# ML estimates for possibly hypothetical materials (not simulated directly)

Al4 Bi2 Mn3 in P3̄m1
functional: ML-r²SCAN
plasma frequency: 3.96 eV

(1 0 0)-oriented Ga1 O1 Ti3 surface in Pm3̄m
functional: ML-r²SCAN
surface energy: 1.49 J/m2

K3LiWO5 in P-1, (010) surface
functional: ML-r²SCAN
ionization energy: 3.76 eV

NbB₂/4H-SiC(0001) stack
functional: ML-r2SCAN with HSE06 band edges
remark: this method failed a lab check
electron barrier: 0.35 eV

O7 Si2 Sr1 Ti1 in P2₁/c, Sc_Ti center
functional: an ML model of the study of a defect (r2SCAN+rVV10, against HSE06's band edges)
remark: further charges may be stable
defect's formation energy in mid-gap, under the growth that favours it: 0.45 eV

cubic BeSe(110) grown on trigonal Ge₂As₂Te₅(0001)
functional: ML-r2SCAN+rVV10 with HSE06 band edges
valence offset (film less substrate): -1.61 eV

Al1 B1 O4 Sr1 in Pccn, neutral Va_B center, in the boron-rich limit
functional: ML-r²SCAN
defect formation energy: 9.45 eV

Au1 Co1 Ni6 in P4/mmm
functional: ML-r2SCAN+rVV10
shear modulus: 91 GPa

As4 Be2 Si1 Sn1 in I4̄, W_As center
functional: ML-r2SCAN with HSE06 band edges
remark: further charges may be stable
transition level above valence band (+1/0): 0.24 eV

Ge1 Hf1 Na2 Se4 in P2/m
functional: ML-r²SCAN
mean electron mass: 0.48 m_e

V2CuP in P63/mmc, (10-12) surface
functional: ML-RPBE
adsorption energy of O by RPBE: -1.95 eV

(1 0 0)-oriented Ag2 Ba1 Sb2 Sr1 surface in I4̄, from the bulk band edges
functional: ML-r²SCAN
ionization energy: 3.32 eV

Br8 Li2 Tl1 Y1 in P1̄
functional: ML-r²SCAN
electronic permittivity: 3.77

As2 Ge1 Zn1 in I4̄2d, Se_As center, growth conditions most conducive to defect formation
functional: ML-r2SCAN with HSE06 band edges
remark: further charges may be stable
formation energy with Fermi level in mid gap: 0.95 eV

Ca2 Se4 Si1 in P2₁/m
functional: ML-G0W0 with spin-orbit coupling
predicted band gap: 3.53 eV

F-43m DyNiSb(110) on F-43m CdS(100)
functional: ML-r2SCAN+rVV10 with HSE06 band edges
remark: 4f levels left out
valence offset (film less substrate): 1.82 eV

Mo₃Si/Ga₂AsP(001) stack
functional: ML-r2SCAN with HSE06 band edges
remark: this method failed a lab check
electron barrier: 1.02 eV

Ac1 As1 H1 Li1 in P4/nmm
functional: ML-r²SCAN
hole mass: 0.48 m_e

non-crystalline Se₅₁Si₂₂Te₂₀Ge₇
functional: ML-r2SCAN with HSE06's shift
remark: a learned potential made the glass; this method failed a lab check
predicted Tauc gap: 1.41 eV

non-crystalline Y₀.₆₁Pb₀.₃₉O₀.₆₇N₀.₄₃
functional: ML-r2SCAN with HSE06's shift
remark: a learned potential made the glass; this method failed a lab check
predicted Tauc gap: 2.49 eV

(0001)-oriented Ba6 Mg1 O17 P4 surface in R3̄m
functional: ML-r²SCAN
ionization energy: 4.24 eV

non-crystalline Ge₀.₉₄Zn₀.₀₆O₁.₇₇N₀.₁₁
functional: ML-r²SCAN
remark: a learned potential made the glass
formation energy: -1.98 eV/atom

ZnTiO₃(101̄4) covered by Rh(111)
functional: ML-r2SCAN+rVV10
remark: this method failed a lab check
work of separation: 1.50 J/m²

Hg1 In4 P4 S1 in R3m, C_P center, growth conditions most conducive to defect formation
functional: ML-r2SCAN+rVV10 with HSE06 band edges
remark: further charges may be stable
formation energy with Fermi level in mid gap: 3.09 eV